NiBr2 (0001) [R-3m] with an YAg (110) [Pm-3m] overlayer by ML-r2SCAN+rVV10 with HSE06 band edges (remark: this method failed a lab check) => φBn 1.07 eV
AsS2 (100) [P21] with a HoAs (100) [Fm-3m] overlayer by ML-r2SCAN+rVV10 with HSE06 band edges (remark: this method failed a lab check; 4f levels left out) => φBn 0.62 eV
Fm-3m Au(111) on P-4m2 InGaP2(100) [zincblende (110)], fit 3 by ML-r2SCAN+rVV10 with HSE06 band edges (remark: this method failed a lab check) => φBn 0.98 eV
SmSI (0001) [R-3m] with a TmTl (110) [Pm-3m] overlayer by ML-r2SCAN+rVV10 with HSE06 band edges (remark: this method failed a lab check; 4f levels left out) => φBn 0.23 eV